Neural-network predictions for real and hypothetical materials (not simulated directly).

With ML-r2SCAN, we obtain for B2CLuP2 (I4/mmm, No. 139) a resistivity at 300 K of 28.5 μΩ cm.

With an ML model of the study of a defect (r2SCAN, against HSE06's band edges), we obtain for the point defect H_i in MgZrO3 (magnesium zirconate) (R3c, No. 161) (remark: further charges may be stable) a defect's formation energy in mid-gap, under the growth that favours it of 0.95 eV.

With ML-r2SCAN, we obtain for the (010) surface of B6MnScZr (Pbam, No. 55) a work function of 4.36 eV.

Calculations on amorphous Si30Ag13Te57 with ML-r2SCAN+rVV10 (remark: a learned potential made the glass) yield a formation energy of 0.07 eV/atom.